# Output of a DFT surrogate for possibly hypothetical materials (not calculations)

ML-r2SCAN and r2SCAN+rVV10 run on Nd(OH)2F (space group P2_1/m) finished: ε(0) = 10
ML-r2SCAN run on amorphous Y49W41Sn10 oxide (remark: a learned potential made the glass) finished: εs = 15